# Neural-network predictions for possibly hypothetical materials (not first-principles results)

Cu₃H₂O₁₀RaV₂ (space group C2/m) | ML-r²SCAN | estimated least direct gap: 1.16 eV
AlSe₂Te₄Y₃ (space group Cmc2₁) | ML-r2SCAN+rVV10 | estimated least direct gap: 1.45 eV
RaNb2O3(PO4)2 (space group R-3c) | ML-r²SCAN | estimated least direct gap: 3.07 eV
NaSrMnO4 (space group Cmcm) | ML-HSE06 | estimated least direct gap: 3.58 eV